Crystal	Symmetry	Method	Remark	Estimated band gap [eV]
TmY3Bi8Nb4O28	P2/m	ML-r2SCAN	4f levels left out	2.34
Au2SnGe (gold tin germanide)	R-3m	ML-r2SCAN	-	0.00